Estimated by a model fitted to DFT

At the ML-predicted HSE06 level, Ti on Hf's site next to interstitial Mn in monoclinic HfO2 (P21/c) shows a binding energy of the pair in charge state +2 of 0.52 eV.